# Predictions of a model fitted to DFT for materials that may not exist

trigonal La2O3(0001) on tetragonal Bi2O2Te(112) | ML-r2SCAN+rVV10 (remark: this method failed a lab check) | interfacial work of separation: 0.72 J/m^2
1L h-BN supported on Tl(0001) | ML-r2SCAN+rVV10 with HSE06 band edges (remark: this method failed a lab check) | electron Schottky barrier: 2.17 eV
monoclinic Ca3YMg6Zn21Pd2 [C2/m] | ML-r2SCAN meta-GGA | formation energy per atom: -0.29 eV atom⁻¹
hexagonal K3Na3AlO4F [P63mc] | ML-r2SCAN meta-GGA | optical dielectric constant: 2.47
a-InPrO3 on 1L MoTe2 | ML-r2SCAN with hybrid band edges (remark: a learned potential made the glass; this method failed a lab check; 4f levels left out) | conduction band discontinuity ΔEc (positive if higher in InPrO3): 1.17 eV
GeC [P63mc], Co on C's site | an ML model of the study of a defect (r2SCAN+rVV10, against HSE06's band edges) (remark: further charges may be stable) | defect formation energy at mid-gap under the most favorable growth conditions: 3.96 eV
trigonal LaLu2O4F [P32], La vacancy (VLa) | ML-DD-RSH-CAM (remark: further charges may be stable) | (0/1-) level relative to the valence band maximum: 2.20 eV
B1 NaI(100) on C-type Gd2O3(110) | ML-r2SCAN+rVV10 (remark: this method failed a lab check) | interfacial work of separation: 0.54 J/m^2
HfH2 on top of 3C-SiC(110) | ML-r2SCAN meta-GGA | interfacial energy γ: 2.19 J/m^2
amorphous Ga0.56Ta0.44O1.94 | ML-r2SCAN with HSE06's shift (remark: a learned potential made the glass; this method failed a lab check) | predicted Tauc optical gap: 4.82 eV
Y2MgAl3 [P63/mmc], (10-10) surface | ML-r2SCAN meta-GGA | specific surface energy: 1.22 J/m^2
monoclinic K2MoO2(P2O7) [C2/c] | ML-HSE06 hybrid DFT | predicted band gap Eg: 4.40 eV
Sr0.5Ca0.5SnO3/BaHf0.25Ti0.75O3 interface, (001) orientation, at the in-plane lattice constant of KTaO3 | an ML model of a dielectric-dependent hybrid with spin–orbit coupling (remark: this method failed a lab check) | valence band discontinuity ΔEv (positive if higher in Sr0.5Ca0.5SnO3): -0.76 eV
In0.5625Al0.3125Ga0.125As/AlAsSb (25% Sb) interface, (001) orientation, at the in-plane lattice constant of Al0.375Ga0.625Sb | ML-HSE06 with spin–orbit coupling (remark: this method failed a lab check) | valence band discontinuity ΔEv (positive if higher in In0.5625Al0.3125Ga0.125As): -0.01 eV
amorphous Ga0.47Zn0.36Zr0.17O1.41 | ML-r2SCAN meta-GGA (remark: a learned potential made the glass) | DC dielectric constant: 14.1
monoclinic K2La2ZrSe6 [C2/m] | ML-r2SCAN+rVV10 | valence-band hole effective mass: 1.00 m₀
tetragonal Bi2Cu2O2WS [P4mm], neutral W vacancy (VW), W-rich | ML-r2SCAN meta-GGA | E_form: 0.67 eV
monolayer WSSe (Se side down) on graphite | ML-r2SCAN+rVV10 with HSE06 band edges (remark: this method failed a lab check) | electron Schottky barrier: 1.21 eV
cubic ScMgMnAg [F-43m] | ML-r2SCAN meta-GGA | plasma energy: 4.57 eV
orthorhombic Si10H10Cl2N2O3 [Pban] | ML-r2SCAN+rVV10 | average electron effective mass: 2.12 m₀
tetragonal Sc3Te4 [I4/mmm], (110) face | ML-r2SCAN+rVV10 | specific surface energy: 0.52 J/m^2
orthorhombic potassium calcium fluoride [Pnma], La-for-Ca substitution (LaCa) | ML-HSE06 hybrid DFT (remark: further charges may be stable) | (0/1-) level relative to the valence band maximum: 8.76 eV
tetragonal HfZrCu2Si4 [P4mm] | ML-r2SCAN meta-GGA | shear modulus G: 93 GPa
R-3c Ga2O3(0001) on R3c BaB2O4(11-20) | ML-r2SCAN+rVV10 with HSE06 band edges | valence band discontinuity ΔEv (positive if higher in Ga2O3): 0.23 eV
RbAl2Cl6 [P-3m1] | ML-r2SCAN meta-GGA | shear modulus G: 4.45 GPa
RbLi2(OH)3 [P21/m] | ML-r2SCAN and r2SCAN+rVV10 | optical dielectric constant: 2.41
CdS2 [Pa-3], F on S's site, in the growth that favours it most | ML-r2SCAN with HSE06 band edges (remark: further charges may be stable) | ΔHf (EF = E_VBM + Eg/2): 0.42 eV
monoclinic zirconium vanadate [C2/c] | ML-r2SCAN+U+rVV10 | formation energy per atom: -2.80 eV atom⁻¹
monoclinic Na3LiHf2S6 [C2/m], Sb-for-Hf substitution (SbHf) | an ML model of the study of a defect (r2SCAN, against HSE06's band edges, with one trapped carrier's self-interaction removed) (remark: further charges may be stable) | defect formation energy at mid-gap under the most favorable growth conditions: 0.45 eV
monoclinic Sr5Ga6O14 [P21/c], La-for-Sr substitution (LaSr) | ML-r2SCAN with HSE06 band edges (remark: further charges may be stable) | (0/1-) level relative to the valence band maximum: 4.74 eV
amorphous Ta0.97Hf0.03O2.48 | ML-r2SCAN+rVV10 (remark: a learned potential made the glass) | mass density: 7.53 g/cm^3
triclinic Cu2Hg3Ga2Ir2Cl6 [P-1] | ML-r2SCAN meta-GGA | high-frequency dielectric constant ε∞ (r2SCAN): 7.24